Learned estimates of DFT results for materials that may not exist (not first-principles results)

ML-r2SCAN+rVV10 run on orthorhombic NdCaSbTe4 (space group I222) finished: bulk modulus = 39.4 GPa
ML-r2SCAN run on monoclinic Mg2UN3 (space group C2/m) finished: bulk modulus = 153 GPa